Within ML-r2SCAN, WFeCoIr (Pmmm, #47) is found to have a reflectance at 550 nm of 64.8 %. Within ML-r2SCAN+U, PaMn₄NbFe₂O₁₂ (R3, #146) is found to have a D_calc of 6.00 g/cm3.